Neural-network predictions for possibly hypothetical materials

| Formula | Symmetry | Theory | ρλ product along the best axis [×10⁻¹⁶ Ω m²] |
|---|---|---|---|
| LaGa5Sb | P4/mmm | ML-DFT-r2SCAN | 11 |